These calculated values have been blurred a little, so none is exact

compound & symmetry & system & theory & remark & result \\
\hline
monoclinic zirconium oxide & - & defect pair of zirconium-site silicon and the fluorine interstitial (Si_Zr–F_i) & approximate HSE & the host may rearrange around Si_Zr–F_i(0); Si_Zr–F_i can rearrange into a lower defect & transition level above valence band (0/-1) 0.91 eV \\
hexagonal boron nitride & - & defect pair of boron-site beryllium and boron-site silicon (Be_B–Si_B) & approximate HSE & - & transition level above valence band (+1/0) 0.55 eV \\
diamond (carbon) & - & defect pair of an aluminum substitutional and the hydrogen interstitial (Al_C–H_i) & approximate HSE & - & transition level above valence band (0/-1) 4.38 eV \\
ferroelectric orthorhombic hafnium dioxide & - & defect pair of hafnium-site strontium and hafnium-site zirconium (Sr_Hf–Zr_Hf) & approximate HSE & the host may rearrange around Sr_Hf–Zr_Hf(+1); the host may rearrange around Sr_Hf(+1) & binding energy (positive if they attract) (Sr_Hf(+1) + Zr_Hf(0) → Sr_Hf–Zr_Hf(+1)) -0.07 eV \\
IGZO (InGaZnO4) & P2/m & defect pair of zinc-site magnesium and a gallium vacancy (Mg_Zn–V_Ga), an ordered alloy & approximate HSE & the host may rearrange around Mg_Zn–v_Ga(0) & transition level above valence band (0/-3) 2.13 eV \\
β-gallia & - & platinum diffusing interstitially, q = 0 & approximate r²SCAN & - & migration barrier (along [0 1 0]) 0.89 eV \\
2H-tungsten diselenide & - & defect pair of selenium-site chlorine and tungsten-site molybdenum (Cl_Se–Mo_W) & approximate HSE & - & binding energy (positive if they attract) (Cl_Se(0) + Mo_W(0) → Cl_Se–Mo_W(0)) -0.02 eV \\
ordered Hf0.5Zr0.5O2 & Pc & defect pair of hafnium-site titanium and the hydrogen interstitial (Ti_Hf–H_i), an ordered alloy & approximate HSE & the host may rearrange around Ti_Hf(+2) & binding energy (positive if they attract) (Fermi level at the host's own trapped hole's level) -0.05 eV \\
wurtzite gallium(III) nitride & P63mc & defect pair of nitrogen-site fluorine and gallium-site manganese (F_N–Mn_Ga) & approximate HSE & - & binding energy (positive if they attract) (between neutral defects) 2.41 eV \\
antiferrodistortive strontium titanium oxide & - & defect pair of strontium-site lanthanum and a strontium vacancy (La_Sr–V_Sr) & approximate HSE & sensitive to the host's soft mode; the perfect host can distort, which the reference lacks; La_Sr–v_Sr(+1) has rearranged away from the named sites; the host may rearrange around La_Sr–v_Sr(+1); the host may rearrange around v_Sr(0) & binding energy (positive if they attract) (Fermi level at the host's own trapped hole's level) -0.05 eV \\
theta-aluminium oxide & - & defect pair of aluminum-site silicon and an oxygen vacancy (Si_Al–V_O) & approximate HSE & - & transition level below conduction band (0/-1) 0.84 eV \\
zinc-blende GaSb & F-43m & Be on Ga's site next to Be on Ga's site & approximate HSE & - & binding energy (positive if they attract) (Fermi level at the conduction band's bottom) -0.44 eV \\
w-aluminum nitride & - & defect pair of the hydrogen interstitial and the nitrogen self-interstitial (H_i–N_i) & approximate HSE & - & binding energy (positive if they attract) (H_i(+1) + N_i(0) → H_i–N_i(+1)) 1.5 eV \\
α-quartz silicon dioxide & P3221 & defect pair of silicon-site aluminum and silicon-site gallium (Al_Si–Ga_Si) & approximate HSE & - & transition level above valence band (0/-1) 1.37 eV \\
4H-silicon carbide & - & V_C-mediated B_C diffusion, q = -1 & approximate r²SCAN & - & migration barrier (within the (0 0 1) plane) 4.4 eV \\
rhombohedral lanthanum aluminum oxide & - & defect pair of lanthanum-site strontium and a lanthanum vacancy (Sr_La–V_La) & approximate HSE & - & transition level above valence band (-3/-4) 1.24 eV \\
hexagonal La2O3 & P-3m1 & Sr on La's site next to a vacancy of O & approximate HSE & - & binding energy (positive if they attract) (Fermi level at mid-gap) 0.12 eV \\
zircon-type ZrSiO4 & - & fluorine diffusing interstitially, q = +1 & approximate r²SCAN & At the highest saddle the closed shell isn't the lowest electronic state & migration barrier (along [0 1 0]) 1.83 eV \\
ordered zinc-blende In0.5Ga0.5As & - & sodium diffusing interstitially, q = +1 & approximate r²SCAN & - & migration barrier (within the (0 0 1) plane) 1.04 eV \\
cubic Y2O3 & Ia-3 & F on O's site next to Zr on Y's site & approximate HSE & - & binding energy (positive if they attract) (Fermi level at mid-gap) -0.09 eV \\
cubic scandium(III) oxide & Ia-3 & defect pair of scandium-site silicon and scandium-site zirconium (Si_Sc–Zr_Sc) & approximate HSE & - & binding energy (positive if they attract) (Si_Sc(-1) + Zr_Sc(0) → Si_Sc–Zr_Sc(-1)) 1.11 eV \\
zinc-blende aluminum arsenide & F-43m & defect pair of arsenic-site tellurium and an arsenic vacancy (Te_As–V_As) & approximate HSE & Te_As–v_As can rearrange into a lower defect & binding energy (positive if they attract) (Te_As(+1) + v_As(-1) → Te_As–v_As(0)) 0.4 eV \\
cubic indium sesquioxide & - & indium-site calcium (Ca_In) & approximate HSE & - & transition level above valence band (0/-1) -0.11 eV \\
zinc-blende Si0.5Ge0.5 & - & defect pair of silicon-site gallium and silicon-site phosphorus (Ga_Si–P_Si), an ordered alloy & approximate HSE & Ga_Si–P_Si(0) can rearrange into a lower defect; P_Si(+1) can rearrange into a lower defect & binding energy (positive if they attract) (Fermi level at the valence band's top) 0.41 eV \\
Si2N2O & Cmc21 & vacancy of O next to interstitial H & approximate HSE & - & binding energy (positive if they attract) (v_O(-1) + H_i(-1) → v_O–H_i(-2)) 0.12 eV \\
alpha-stannous oxide & - & defect pair of tin-site potassium and a tin vacancy (K_Sn–V_Sn) & approximate HSE & - & binding energy (positive if they attract) (Fermi level at the valence band's top) -0.1 eV \\
β-silicon nitride & - & defect pair of silicon-site aluminum and nitrogen-site carbon (Al_Si–C_N) & approximate HSE & - & binding energy (positive if they attract) (Al_Si(0) + C_N(+1) → Al_Si–C_N(+1)) -0.06 eV \\
wurtzite beryllia & - & titanium diffusing interstitially, q = +4 & approximate r²SCAN & In r2SCAN another form that isn't compact lies up to 0.1 eV below the one that the barrier counts from & migration barrier (within the (0 0 1) plane) 1.9 eV \\
zinc-blende indium(III) phosphide & F-43m & defect pair of phosphorus-site nitrogen and phosphorus-site oxygen (N_P–O_P) & approximate HSE & - & binding energy (positive if they attract) (Fermi level at the valence band's top) 0.05 eV \\
hafnium orthosilicate (HfSiO4) & I41/amd & oxygen–silicon divacancy (V_O–V_Si) & approximate HSE & the host may rearrange around v_O–v_Si(+1); v_O–v_Si can rearrange into a lower defect; v_Si can rearrange into a lower defect & binding energy (positive if they attract) (v_O(+2) + v_Si(-1) → v_O–v_Si(+1)) 4.29 eV \\
rutile titania & P42/mnm & defect pair of oxygen-site fluorine and an oxygen vacancy (F_O–V_O) & approximate HSE & sensitive to the host's soft mode; F_O–v_O(+3) may not be converged & transition level above valence band (+3/+1) 3.09 eV \\